Surrogate-model predictions

## hexagonal BN, C on N's site next to interstitial Fe
surrogate HSE06 results
remark: shallow levels aren't counted
distance of the +1/0 level below the conduction band: 3.03 eV

## rhombohedral perovskite LaAlO3, Y_Al-Al_i pair
ML-estimated HSE06 results
remark: shallow levels aren't counted
E_C − ε(+1/0): 0.05 eV

## 4H-SiC, Bi on C's site next to Lu on C's site
ML-HSE06 results
remark: shallow levels aren't counted
transition level below conduction band (0/-2): 0.23 eV

## wurtzite GaN (space group P63mc), S in place of one N atom paired with an extra, interstitial Cl atom
ML-predicted HSE06 results
remark: shallow levels aren't counted
transition level below conduction band (+1/0): 1.24 eV

## InGaZnO4 (space group P2/m), single Sb atom replacing In in the first coordination shell of Ca occupying one Ga site, an ordered alloy
ML-estimated HSE06 results
remark: shallow levels aren't counted
ε(+2/+1) measured down from the conduction band edge: 2.96 eV

## α-quartz GeO2, Fe in place of one Ge atom next to Y substituting for Ge
ML-HSE06 results
remark: shallow levels aren't counted
+1/0 level below the conduction band minimum: 4.16 eV

## zinc-blende ZnS, Mo_Zn-Zn_i complex
ML-predicted HSE06 results
remark: shallow levels aren't counted
ε(+3/+2) measured down from the conduction band edge: 2.73 eV

## hafnon, HfSiO4, B on Si's site next to Zn on Hf's site
ML-predicted HSE06 results
remark: shallow levels aren't counted
E_C − ε(+1/0): 6.71 eV